Machine-learning estimates, not calculations

β′-NbRu(111) covered by fcc Au(110)
functional: ML-estimated r²SCAN+rVV10
work per unit area to separate the interface into two free surfaces: 3.96 J/m²

tetragonal ZrAl3(001) covered by tetragonal Sn(101)
functional: ML-estimated r²SCAN+rVV10
work per unit area to separate the interface into two free surfaces: 1.86 J/m²

orthorhombic Sr2In2O5(100) covered by fcc Pb(110)
functional: ML-estimated r²SCAN+rVV10
remark: this method failed a lab check: work of separation
work per unit area to separate the interface into two free surfaces: 2 J/m²

P4132 Mo3Al2C(100) on Fm-3m Ir(100)
functional: ML-estimated r²SCAN+rVV10
work per unit area to separate the interface into two free surfaces: 5.24 J/m²

tetragonal AgInS2(101) covered by rhombohedral Ti8C5(01-12)
functional: ML-estimated r²SCAN+rVV10
remark: this method failed a lab check: work of separation
work per unit area to separate the interface into two free surfaces: 2.48 J/m²

TiAl(101)/TiN(110)
functional: ML-estimated r²SCAN+rVV10
remark: this method has passed no lab check, and failed one on pairs that react
reversible work per unit area to separate the interface into two free surfaces: 3.48 J/m²

P4/mmm PdHg(110) on Pnma PtGe(011)
functional: ML-estimated r²SCAN+rVV10
work per unit area to separate the interface into two free surfaces: 2.01 J/m²

TaN(10-11) [P-6m2] covered by cubic SrMg(111)
functional: ML-estimated r²SCAN+rVV10
work per unit area to separate the interface into two free surfaces: 2.17 J/m²

hexagonal Hf(0001) covered by orthorhombic Pd2B(101)
functional: ML-estimated r²SCAN+rVV10
work per unit area to separate the interface into two free surfaces: 4.39 J/m²

trigonal BaZnO2(10-10) covered by orthorhombic BaZnOS(110)
functional: ML-estimated r²SCAN+rVV10
work per unit area to separate the interface into two free surfaces: 2.05 J/m²

Cmcm BaPd(010) on Pnma GeSe(100)
functional: ML-estimated r²SCAN+rVV10
remark: this method failed a lab check: work of separation
work per unit area to separate the interface into two free surfaces: 0.98 J/m²

P42/mnm SnO2(101) on P63mc MgTe(10-10)
functional: ML-estimated r²SCAN+rVV10
work per unit area to separate the interface into two free surfaces: 1.01 J/m²